Surrogate-model predictions

Task: estimate the ML-hybrid DFT (HSE06) result for the complex formed by Li at the Al position and Mn at the Al position in w-aluminium nitride.
Answer: association energy ($\mathrm{Li_{Al}}^{-}$ + $\mathrm{Mn_{Al}}^{0}$ ⇌ ($\mathrm{Li_{Al}}$–$\mathrm{Mn_{Al}}$)$^{-}$, energy cost of separating the pair) 0.96 eV

Q: What does estimated hybrid DFT (HSE06) give for B on Mg's site next to Fe on Mg's site in MgO (space group Fm-3m)?
A: The association energy (neutral pair from neutral constituents, energy cost of separating the pair) is 1.05 eV.